Estimates from a network trained on simulations for real and hypothetical materials (not first-principles results).

1. Au2 Hg3 Sb2 Se14 Y6 in #5: ML-r2SCAN and r2SCAN+rVV10 birefringence magnitude 0.335